Surrogate-model predictions (not calculations)

Crystal  Space group  System  Theory  Remark  Result
SrGaAl4  Cmmm, no. 65  -  ML-r2SCAN meta-GGA  -  mean atomic volume 20.7 Å3/atom
K2PbCdS4  P2/m, no. 10  -  ML-r2SCAN meta-GGA  -  density-of-states mass md* for holes 3.20 m0
Pt5BiSe2  I4/mmm, no. 139  -  ML-r2SCAN+rVV10  -  longitudinal wave velocity 2.65 km s⁻¹
Fe3LiSb12  R-3, no. 148  -  ML-r2SCAN meta-GGA  -  ΔHf (incl. SOC) 0.00 eV/atom
PbTe(100)/GaP(110) junction  -  -  ML-r2SCAN+rVV10  -  dipole-induced potential shift at the interface -0.70 eV
magnesium molybdate  C2/m, no. 12  H at an interstitial site  ML-r2SCAN with HSE06 band edges  further charges may be stable  donor ionization energy (+1/0) 1.69 eV
Ca2PdIn10  I4/mmm  -  ML-r2SCAN meta-GGA  -  CIE L* 85.8
Ba2Mg3Sn4Bi  R-3m, no. 166  -  ML-r2SCAN meta-GGA  -  solar absorptivity of the opaque material 44.8 %
I4/mmm ZrAl3(001) on I4/m Ba2CaWO6(112)  -  -  ML-r2SCAN+rVV10  -  dipole-induced potential shift at the interface 1.28 eV
Na2AcLuTe4  P2/m, no. 10  -  ML-r2SCAN+rVV10  -  estimated lowest direct bandgap including spin-orbit interaction 1.55 eV
LiTl(110)/VN(100) junction  -  -  ML-r2SCAN+rVV10  -  contact potential difference Φ(LiTl) − Φ(VN) -0.15 eV
Fm-3m Ir(111) on Cmce BaSiN2(010)  -  -  ML-r2SCAN+rVV10  -  minimum atom–atom distance between film and substrate 3.37 angstrom
Sr2Pd3Zn  R-3m, no. 166  -  ML-r2SCAN meta-GGA  -  reflectance at the dip 47.1 %
YbInO3  Pnma, no. 62  -  ML-r2SCAN meta-GGA  -  Debye temp. 416 K
Na2Ge7H6PbO20  R-3, no. 148  -  ML-r2SCAN with spin–orbit coupling  -  valence-band spin splitting 0.00 meV
Cd2Zn2TeS3  C2, no. 5  -  ML-r2SCANh, of the electrons alone, at long wavelengths  -  real part of the refractive index 2.41
HfMnP  Pnma, no. 62  -  ML-r2SCAN meta-GGA  -  net magnetic moment μ 0.666 μB per atom
CoNi2Pd  I4/mmm  -  ML-r2SCAN meta-GGA  -  spin polarization of the current 48 %
Ti3UN2  R3m, no. 160  -  ML-r2SCAN meta-GGA  -  reflectivity at 650 nm 56.2 %
ScIrAlGa  P3m1, no. 156  -  ML-r2SCAN meta-GGA  -  interband imaginary permittivity ε″ at 2 eV 14.5
Sc4BeCl6  P21/c  -  ML-r2SCAN meta-GGA  -  reflectance at the dip 19.2 %
Na14Li2SiGe7Se16O8  P21/c  -  ML-r2SCAN shifted to the HSE06 gap  -  long-wavelength birefringence 0.092
Zr12Ga8Pd3Rh16Au5  C2/m, no. 12  -  ML-r2SCAN meta-GGA  -  interband imaginary permittivity ε″ at 5 eV 11.2
Mn6Pd5Pt  Immm  -  ML-r2SCAN meta-GGA  -  unscreened plasma energy (minimum over polarisation directions) 2.86 eV